Values estimated by a neural network for materials that may not exist.

Nb₂NiRh₃ (Cmmm, orthorhombic)
functional: ML-r2SCAN
largest principal plasma frequency: 4.33 eV

Mg3Sb4 (C2/m)
functional: ML-r2SCAN
largest principal plasma frequency: 5.79 eV